# Predictions of a model fitted to DFT for real and hypothetical materials (not simulated directly)

ML-r²SCAN predicts that a neutral P vacancy in Ba4ScPS3 in P63/mmc (P-rich) has a defect formation enthalpy ΔH_f of 3.71 eV.